Estimates from a network trained on simulations (not first-principles results).

Within ML-r²SCAN+rVV10, Ga (010) deposited on SrVO$_{3}$ (110) (cubic perovskite type) (remark: this method failed a lab check) is found to have a separation work of 0.95 J/m².
Within ML-r²SCAN+rVV10, Zr (0001) deposited on ZnF$_{2}$ (110) (rutile type) (remark: this method failed a lab check) is found to have a separation work of 2.11 J/m².
Within ML-r²SCAN+rVV10, Cr (110) deposited on MoN (10$\bar{1}$1) (δ-MoN type) (remark: this method failed a lab check) is found to have a separation work of 4.09 J/m².
Within ML-r²SCAN+rVV10, Fe (110) deposited on LaAlO$_{3}$ (10$\bar{1}$4) (rhombohedral perovskite type) (remark: this method failed a lab check) is found to have a separation work of 1.74 J/m².
Nb(110) on LiGaO2(100) (β-NaFeO2 structure) was studied in ML-r²SCAN+rVV10 (remark: this method failed a lab check), where its separation work equals 2.69 J/m².
Cu (001) deposited on V$_{2}$C (111) (ζ-Fe2N type) was studied in ML-r²SCAN+rVV10 (remark: this method failed a lab check), where its separation work equals 3.27 J/m².
Within ML-r²SCAN+rVV10, Cu (001) deposited on Na$_{2}$O (111) (antifluorite type) (remark: this method failed a lab check) is found to have a separation work of 0.54 J/m².
Within ML-r²SCAN+rVV10, Tl (0001) deposited on HfSi (210) (FeB type) (remark: this method failed a lab check) is found to have a separation work of 1.27 J/m².